Formula; Symmetry; Functional; Result
Pb₆ZrF₁₆; C2/c; ML-DFT-HSE06; optical dielectric constant 3.08
SrTiO₃ (STO); R3̄c; ML-DFT-HSE06; optical dielectric constant 5.14
CsSbSnS₄; Imma; ML-DFT-HSE06; optical dielectric constant 6.27
ZnTh2Te5; C2/c; ML-DFT-HSE06; optical dielectric constant 10.8
Ga₂MnO₅; Cmcm; ML-DFT-HSE06; optical dielectric constant 4.77
NbAgK₂S₄; Fddd; ML-DFT-HSE06; optical dielectric constant 4.03
C₆H₁₅ClN₃NaO₃; P31c; ML-r²SCAN and r²SCAN+rVV10; optical dielectric constant 2.45
Cu₆Cd₆As₂Se₇S₇; Cm; ML-DFT-r2SCAN; high-frequency dielectric constant ε_∞ (r2SCAN) 10.7
C₁₆H₁₄N₂O; P6̄c2; ML-DFT-HSE06; optical dielectric constant 2.93
Na₂CeO₃ (sodium cerate); P1̄; ML-DFT-r2SCAN; optical dielectric constant 3.69
CaSr₂Br₆; P4₂/mnm; ML-DFT-HSE06; optical dielectric constant 2.83
Pd₂Sr₂BaO₆; P3m1; ML-r²SCAN and HSE06; optical dielectric constant 4.51
Fe2RhBO6; P21/c; ML-DFT-HSE06; optical dielectric constant 5.98
RhPd₂AgInF₁₃; P1̄; ML-r²SCAN and HSE06; optical dielectric constant 4.13
Sc₄BN₅; Cmcm; ML-DFT-r2SCAN; high-frequency dielectric constant ε_∞ (r2SCAN) 8.2
WFe₂O₅; P2₁/c; ML-DFT-HSE06; optical dielectric constant 5.13
Gd₃SiAg₃Se₉; P1̄; ML-DFT-HSE06; optical dielectric constant 8.4
CoNiMgF₆; P3̄1c; ML-r²SCAN+U and HSE06; optical dielectric constant 2.26
PaRhBa₂S₆; P2₁/c; ML-DFT-r2SCAN; optical dielectric constant 8.6
AlZnNa₃Si₂O₈; P2₁2₁2; ML-DFT-HSE06; optical dielectric constant 2.39
Rb₃Ge(OH)S₃·H₂O; P1̄; ML-DFT-HSE06; optical dielectric constant 3.02
MnMg₆Li₃Ge₃O₁₇; C2/c; ML-DFT-r2SCAN; optical dielectric constant 3.82
KNaSrTaO4F; P21/c; ML-DFT-r2SCAN; optical dielectric constant 2.88
FeAuBaF₇; Cc; ML-DFT-HSE06; optical dielectric constant 2.68